{"compound": "Hf3Ba4GeO12", "space_group": "P4/mmm, #123", "method": "ML-r²SCAN", "transverse elastic wave velocity vt [km/s]": 3.66}
{"compound": "Ga3Co8Cr5", "space_group": "Pm-3m, #221", "method": "ML-r²SCAN", "transverse elastic wave velocity vt [km/s]": 3.46}
{"compound": "Ta4CuTe4S4", "space_group": "F-43m, #216", "method": "ML-r²SCAN", "transverse elastic wave velocity vt [km/s]": 1.88}
{"compound": "AlGaCu2As2O10", "space_group": "Pnma", "method": "ML-r²SCAN+U", "transverse elastic wave velocity vt [km/s]": 3.55}